Estimates for ideal, clean interfaces

estimated r2SCAN+rVV10 predicts that a film of FeRh(100) on MgAl2C2(0001) (remark: this method failed a lab check: work of separation) has a W_sep of 2.8 J m-2.
estimated r2SCAN+rVV10 predicts that Fm-3m TiN(100) on Immm RbO(001) (remark: this method failed a lab check: work of separation) has a W_sep of 0.3 J m-2.
estimated r2SCAN+rVV10 predicts that a film of CsBr(110) on GeS(100) has a W_sep of 0.3 J m-2.
estimated r2SCAN+rVV10 predicts that Pna21 MgGeN2(100) on Pnna GeAsSe(001) has a W_sep of 0.5 J m-2.
estimated r2SCAN+rVV10 gives a film of β-Co(110) on Pt3Ge2(100) a W_sep of 4 J m-2.
estimated r2SCAN+rVV10 predicts that a film of LuS(100) on Cu3Ge(001) has a W_sep of 1.8 J m-2.
estimated r2SCAN+rVV10 predicts that a film of LuPd(110) on TiSb2(112) has a W_sep of 2.2 J m-2.
estimated r2SCAN+rVV10 gives Ga(010)/SrF2(110) (fluorite type) (remark: this method failed a lab check: a work of adhesion's change between two substrates) a W_sep of 0.4 J m-2.